Task: estimate the ML-r2SCAN+rVV10 result for Y2MnAlBi (P2_1/m).
Answer: estimated bandgap energy 0.00 eV

Q: What does ML-r²SCAN give for amorphous SiTiLaCaOx (Si:Ti:La:Ca = 71:13:13:3) (remark: a learned potential made the glass)?
A: The static relative permittivity is 7.40.

Q: What does ML-r2SCAN+rVV10 give for monolayer WSSe (Se side down) on Pd(111)?
A: The work of adhesion W_adh for rigid separation is 1.16 J/m^2.

Q: What does ML-RPBE give for NaSi4O8(100) (I4/m)?
A: The Ead of Cl using RPBE is -1.08 eV.